| compound | symmetry | functional | optical refractive index |
|---|---|---|---|
| AgBaP | P6₃/mmc, hexagonal | ML-HSE06 | 3.09 |
| Gd₄GeO₈ | P1, triclinic | ML-r2SCAN | 1.99 |
| beta-ZrNCl | - | ML-HSE06 | 2.22 |
| MgPd₃O₇ | R3̄, rhombohedral | ML-HSE06 | 2.55 |